These calculated values have been blurred a little, so none is exact

* zinc blende gallium arsenide, defect pair of a Zn-on-Ga substitution and a Zn-on-Ga substitution (Zn_Ga–Zn_Ga): approximate HSE06 transition level above valence band (-1/-2) 0.08 eV
* ordered Hf₀.₅Zr₀.₅O₂ (Pc), defect pair of a F-on-O substitution and a Si-on-Hf substitution (F_O–Si_Hf), long-range-ordered alloy: approximate HSE06 transition level above valence band (+1/-1) 4.68 eV
* C (carbon) (Fd3̄m), defect pair of a substitutional O impurity and a substitutional Sn impurity (O_C–Sn_C): approximate HSE06 transition level above valence band (0/-1) 3.85 eV
* silicon-I, defect pair of a substitutional Sn impurity and a N interstitial defect (Sn_Si–Nᵢ): approximate HSE06 transition level above valence band (+1/0) 0.79 eV
* c-boron nitride, defect pair of a C-on-N substitution and a N vacancy defect (C_N–Vac_N): approximate HSE06 (remark: C_N–v_N can rearrange into a lower defect) transition level above valence band (+2/+1) 1.2 eV
* β-Ga2O3 (C2/m), N on O's site next to interstitial H: approximate HSE06 transition level above valence band (+3/+2) 0.46 eV
* quartz (silica) (P3₂21), defect pair of an As-on-Si substitution and a N-on-O substitution (As_Si–N_O): approximate HSE06 (remark: the host may rearrange around As_Si–N_O(-2)) transition level above valence band (0/-2) 5.96 eV
* InGaZnO₄ (IGZO) (P2/m), defect pair of an Al-on-Ga substitution and a F interstitial defect (Al_Ga–Fᵢ), long-range-ordered alloy: approximate HSE06 (remark: Al_Ga–F_i(+1) can rearrange into a lower defect; Al_Ga–F_i can rearrange into a lower defect) transition level above valence band (+2/+1) -0.29 eV
* 4H-silicon carbide, defect pair of a Cl-on-C substitution and a Si-on-C antisite defect (Cl_C–Si_C): approximate HSE06 transition level above valence band (+3/+2) 1.3 eV
* cassiterite (tin dioxide), defect pair of an Al-on-Sn substitution and a Ga-on-Sn substitution (Al_Sn–Ga_Sn): approximate HSE06 (remark: the host may rearrange around Al_Sn–Ga_Sn(+1); a lower state of Al_Sn–Ga_Sn(+1) may be missing) transition level above valence band (+1/-1) 0.88 eV
* beta-silicon nitride, defect pair of a B-on-Si substitution and a C-on-N substitution (B_Si–C_N): approximate HSE06 transition level above valence band (0/-1) 2.04 eV
* HfSiO4 (I41/amd), B on Si's site next to Si on Hf's site: approximate HSE06 transition level above valence band (-2/-3) 5.58 eV
* sapphire (alumina), Hf-on-Al substitution (Hf_Al): approximate HSE06 (remark: some electrons of Hf_Al(-2) may be the host's own) transition level above valence band (-1/-2) 8.14 eV
* ferroelectric orthorhombic hafnium oxide, defect pair of a Sr-on-Hf substitution and a Ti-on-Hf substitution (Sr_Hf–Ti_Hf): approximate HSE06 (remark: the host may rearrange around Sr_Hf–Ti_Hf(+2); the host may rearrange around Sr_Hf–Ti_Hf(+1)) transition level above valence band (+2/+1) 0.08 eV
* bixbyite In2O3 (Ia-3), Mg on In's site next to a vacancy of In: approximate HSE06 (remark: Mg_In–v_In(+2) can rearrange into a lower defect; the host may rearrange around Mg_In–v_In(+2); the host may rearrange around Mg_In–v_In(+1)) transition level above valence band (+2/+1) 0.49 eV
* zinc blende Si₀.₅Ge₀.₅ (F4̄3m), defect pair of a Ge vacancy defect and a Si vacancy defect (Vac_Ge–Vac_Si), long-range-ordered alloy: approximate HSE06 (remark: v_Ge–v_Si can rearrange into a lower defect) transition level above valence band (-1/-2) 0.93 eV
* wurtzite gallium nitride (P6₃mc), defect pair of an In-on-Ga substitution and the Ga self-interstitial (In_Ga–Gaᵢ): approximate HSE06 transition level above valence band (+3/+1) 2.11 eV
* monoclinic ZrO2 (P21/c), Ca on Zr's site next to Ge on Zr's site: approximate HSE06 transition level above valence band (-2/-4) 4.54 eV
* rutile germanium dioxide (P4₂/mnm), defect pair of an As-on-Ge substitution and an O vacancy defect (As_Ge–Vac_O): approximate HSE06 transition level above valence band (+1/-1) 3.01 eV
* sinoite (disilicon dinitride oxide), defect pair of a N-on-O antisite defect and an O vacancy defect (N_O–Vac_O): approximate HSE06 transition level above valence band (-1/-2) 6.66 eV
* A-type lanthanum oxide, defect pair of a Si-on-La substitution and an Y-on-La substitution (Si_La–Y_La): approximate HSE06 (remark: Si_La–Y_La(-1) has rearranged away from the named sites; the host may rearrange around Si_La–Y_La(-1)) transition level above valence band (+1/-1) 4.26 eV